compound & functional & n-type Schottky barrier height [eV] \\
\hline
Pd (001) on a ThO$_{2}$ (110) (fluorite type) substrate & ML-r2SCAN+rVV10 with HSE06 band edges & 3.66 \\
Pd (111) on a BaWO$_{4}$ (001) (scheelite type) substrate & ML-r2SCAN+rVV10 with HSE06 band edges & 2.66 \\
Os (0001) on a SrO (001) (rock salt type) substrate & ML-r2SCAN+rVV10 with HSE06 band edges & 2.77 \\
Zr (0001) on an AlPO$_{4}$ (10$\bar{1}$2) (berlinite type) substrate & ML-r2SCAN+rVV10 with HSE06 band edges & 2.54 \\
Rh (001) on a LiGaO$_{2}$ (100) (β-NaFeO2 type) substrate & ML-r2SCAN+rVV10 with HSE06 band edges & 1.98 \\
Nb (110) on an In$_{2}$O$_{3}$ (11$\bar{2}$0) (corundum structure) substrate & ML-r2SCAN+rVV10 with HSE06 band edges & -0.74 \\
Cu$_{3}$Au (111) on a TiO$_{2}$ (110) (brookite structure) substrate & ML-r2SCAN+rVV10 with HSE06 band edges & 0.43 \\
Ir (001) on a C (110) (diamond structure) substrate & ML-r2SCAN+rVV10 with HSE06 band edges & 4.05 \\